Estimates, from a fitted model

Near room temperature, the ML-estimated elastic stiffness c_12 of BeSn (P6/mmm) is 40.5 GPa.